monoclinic In2NbO5 (C2/c) by ML-r2SCAN => formation energy with SOC -2.2 eV per atom